Within ML-r²SCAN+U+rVV10, TiV18CuS3O33 (space group Cmcm) is found to have a modulus of the electron spin polarization P(EF) of 99 %.